Within ML-r²SCAN with HSE06 band edges, a vacancy on the S sublattice in LiS2O3 (Cc, No. 9) (defect formation energy minimized over growth conditions) (remark: further charges may be stable) is found to have a formation energy (EF = Eg/2) of 0.58 eV.
amorphous SiO2/HfO2 with a mixed-oxide dipole layer (75% Ce, 25% Be) was studied in ML-r2SCAN (remark: a learned potential made the glass; this method failed a lab check; the HfO2 is largely crystalline), where its shift in threshold voltage equals -0.424 V.
Within ML-r2SCAN, the W3La/amorphous HfO2 interface (remark: a learned potential made the glass) is found to have a rigid work of separation of 2.69 J m-2.
a-(SiO2)0.725(P2O5)0.094(Nb2O5)0.076(CaO)0.105 was studied in ML-r²SCAN+rVV10 (remark: a learned potential made the glass), where its ΔE_form equals -2.87 eV per atom.